Machine-learning estimates, not calculations

With surrogate r2SCAN+rVV10, we obtain for As (0001) (R-3m) grown on BiOF (001) (P4/nmm) (remark: this method failed a lab check: work of separation) an interfacial work of separation of 0.27 J/m².
With surrogate r2SCAN+rVV10, we obtain for Bi2Te3 (0001) (R-3m) grown on Ca2PI (0001) (R-3m) an interfacial work of separation of 0.16 J/m².
With surrogate r2SCAN+rVV10, we obtain for ZrRu (110) (Pm-3m) grown on Sb2Se3 (101) (Pnma) (remark: this method failed a lab check: work of separation) an interfacial work of separation of 2.53 J/m².
Calculations on Pd3Sn (111) (Pm-3m) grown on Ti3InN (100) (Pm-3m) with surrogate r2SCAN+rVV10 yield an interfacial work of separation of 3.06 J/m².
Calculations on K(110) on GaPO4(01−12) (berlinite structure) with surrogate r2SCAN+rVV10 (remark: this method failed a lab check: a work of adhesion's change between two substrates) yield an interfacial work of separation of 1.57 J/m².
With surrogate r2SCAN+rVV10, we obtain for HfZrO4 (001) (P21) [ferroelectric hafnia (100)] grown on Rb2PtCl6 (100) (Fm-3m) an interfacial work of separation of 0.28 J/m².
With surrogate r2SCAN+rVV10, we obtain for F-43m GaAs(100) on Cc Ga2Se3(010) an interfacial work of separation of 0.72 J/m².
With surrogate r2SCAN+rVV10, we obtain for Sr3SnO (100) (Pm-3m) grown on Si2CN4 (100) (Aea2) (remark: this method failed a lab check: work of separation) an interfacial work of separation of 1.84 J/m².
Calculations on Zr (0001) (P63/mmc) grown on Ta2C (01-11) (P-3m1) with surrogate r2SCAN+rVV10 yield an interfacial work of separation of 4.44 J/m².
With surrogate r2SCAN+rVV10, we obtain for P6/mmm AlB2(10-11) on Fm-3m VH2(111) an interfacial work of separation of 2.3 J/m².
Calculations on P6/mmm YCo5(0001) on Im-3m W(110) with surrogate r2SCAN+rVV10 yield an interfacial work of separation of 5.04 J/m².
Calculations on Pt3Ge (101) (I4/mcm) grown on NbRh3 (111) (Pm-3m) with surrogate r2SCAN+rVV10 yield an interfacial work of separation of 4.47 J/m².
Calculations on RuSb2 (110) (Pnnm) grown on Er2O2Se (01-11) (P-3m1) with surrogate r2SCAN+rVV10 yield an interfacial work of separation of 0.47 J/m².
With surrogate r2SCAN+rVV10, we obtain for V (100) (Im-3m) grown on ThO2 (110) (Fm-3m) (remark: this method failed a lab check: work of separation) an interfacial work of separation of 1.66 J/m².
With surrogate r2SCAN+rVV10, we obtain for P63/mmc Be(0001) on Fm-3m SrO(100) (remark: this method failed a lab check: work of separation) an interfacial work of separation of 0.72 J/m².
With surrogate r2SCAN+rVV10, we obtain for Pt2Ge (10-11) (P-62m) grown on LuPd (110) (Pm-3m) an interfacial work of separation of 3.44 J/m².
Calculations on P4/mmm FePt(001) on Pm-3m CoAl(110) with surrogate r2SCAN+rVV10 yield an interfacial work of separation of 4.55 J/m².
Calculations on HoMg (110) (Pm-3m) grown on SrF2 (111) (Fm-3m) with surrogate r2SCAN+rVV10 (remark: this method failed a lab check: work of separation) yield an interfacial work of separation of 0.61 J/m².
Calculations on Al (110) (Fm-3m) grown on HfTe3 (001) (P21/m) with surrogate r2SCAN+rVV10 yield an interfacial work of separation of 0.96 J/m².
With surrogate r2SCAN+rVV10, we obtain for Au (110) (Fm-3m) grown on TaSe3 (10-2) (P21/m) an interfacial work of separation of 0.94 J/m².
With surrogate r2SCAN+rVV10, we obtain for Sb (01-15) (R-3m) grown on KNdS2 (0001) (R-3m) (remark: this method failed a lab check: work of separation) an interfacial work of separation of 0.32 J/m².
Calculations on P42/mnm MoO2(101) on Cmcm Nb2B3(010) with surrogate r2SCAN+rVV10 yield an interfacial work of separation of 3.52 J/m².
Calculations on P-3m1 Ti2O(0001) on Pm-3m HoTl(111) with surrogate r2SCAN+rVV10 yield an interfacial work of separation of 3.09 J/m².
Calculations on TaAs (103) (I41md) grown on AgBr (100) (Fm-3m) with surrogate r2SCAN+rVV10 (remark: this method failed a lab check: work of separation) yield an interfacial work of separation of 0.75 J/m².
With surrogate r2SCAN+rVV10, we obtain for Hf5Si3 (10-10) (P63/mcm) grown on Ru5Si3 (010) (Pbam) an interfacial work of separation of 4.82 J/m².
With surrogate r2SCAN+rVV10, we obtain for Cd (0001)/Mo2C (111) (remark: this method has passed no lab check, and failed one on pairs that react) an interfacial work of separation of 2.21 J/m².
With surrogate r2SCAN+rVV10, we obtain for Pt2Si (100) (I4/mmm) grown on P2O5 (100) (Pnma) (remark: this method failed a lab check: work of separation) an interfacial work of separation of 0.23 J/m².
With surrogate r2SCAN+rVV10, we obtain for TaB (010) (Cmcm) grown on Bi4Se3 (0001) (R-3m) an interfacial work of separation of 2.69 J/m².
Calculations on Fe (110)/HfSi2 (111) with surrogate r2SCAN+rVV10 (remark: this method has passed no lab check, and failed one on pairs that react) yield an interfacial work of separation of 4.01 J/m².
Calculations on Os (10-11) (P63/mmc) grown on LaCd (111) (Pm-3m) with surrogate r2SCAN+rVV10 yield an interfacial work of separation of 3.54 J/m².
With surrogate r2SCAN+rVV10, we obtain for Al(001) on Ta2C(01−12) (anti-CdI2 structure) (remark: this method has passed no lab check, and failed one on pairs that react) an interfacial work of separation of 3.3 J/m².
Calculations on Cmcm ZrSi(010) on Fd-3m SrPd2(100) with surrogate r2SCAN+rVV10 yield an interfacial work of separation of 2.98 J/m².